# Approximate values from a learned model (not calculations)

LaNiAl2(Al2) (space group P21/c) by ML-r2SCAN => formation enthalpy -0.51 eV/atom
trigonal CaO2H2(0001)/rhombohedral NaRhO2(10-14) interface, fit 3 by ML-r2SCAN+rVV10 with HSE06 band edges => hole barrier from CaO2H2 into NaRhO2 -2.70 eV
NiMnO2 (space group C2/m) by ML-r2SCAN+U and HSE06 => static k value 13.5
amorphous Si0.1Hf0.9O2/ML molybdenum disulfide heterojunction by ML-r2SCAN with hybrid band edges (remark: a learned potential made the glass; this method failed a lab check) => CBO (Hf0.9Si0.1O2 minus MoS2) 2.35 eV